Surrogate-model predictions

compound; symmetry; case; theory; remark; result
monoclinic ZrO2; -; Ta–Mn defect pair (Ta_{Zr}–Mn_{i}); estimated HSE06; shallow levels aren't counted; (+/0) defect level above the top of the valence band 4.24 eV
anatase TiO2; -; Sc–O defect pair (Sc_{Ti}–O_{i}); ML-HSE06; shallow levels aren't counted; (2+/+) defect level above the top of the valence band 0.76 eV
rutile SnO2; P4_2/mnm, No. 136; N–Zr defect pair (NO–ZrSn); ML-estimated HSE06; shallow levels aren't counted; (5+/4+) defect level above the top of the valence band 0.59 eV
ZB GaAs; -; Si–Cu defect pair (Si_{Ga}–Cu_{i}); surrogate HSE06; shallow levels aren't counted; (2+/0) defect level above the top of the valence band 0.88 eV
HfO2; Pca2_1, No. 29; W–Zr defect pair (WHf–ZrHf); ML-estimated HSE06; shallow levels aren't counted; (4−/6−) defect level above the top of the valence band 5.86 eV
zinc-blende InP; F-43m, No. 216; Re–Te defect pair (ReIn–TeP); ML-HSE06; shallow levels aren't counted; (3+/2+) defect level above the top of the valence band 0.14 eV
CaF2; Fm-3m; K on Ca's site next to a vacancy of F; ML-predicted HSE06; shallow levels aren't counted; (+/0) defect level above the top of the valence band 0.83 eV
wurtzite GaN; P6_3mc, No. 186; Mn–Zn defect pair (MnGa–ZnGa); ML-estimated HSE06; shallow levels aren't counted; (0/−) defect level above the top of the valence band 1.33 eV
ZnGaInO4; P2/m, No. 10; Re–W defect pair (ReGa–WIn), long-range-ordered alloy; ML-HSE06; shallow levels aren't counted; (2+/+) defect level above the top of the valence band 2.64 eV
molybdenite (MoS2); P6_3/mmc, No. 194; F–Co defect pair (F_{S}–Co_{i}); ML-predicted HSE06; shallow levels aren't counted; (0/−) defect level above the top of the valence band 1.42 eV
antiferrodistortive TiSrO3; -; Ba–vacancy defect pair (BaTi–VSr); ML-predicted HSE06; shallow levels aren't counted; (−/2−) defect level above the top of the valence band 0.6 eV
h-BN; -; F–Li defect pair (F_{N}–Li_{i}); ML-HSE06; shallow levels aren't counted; (2+/+) defect level above the top of the valence band 1.37 eV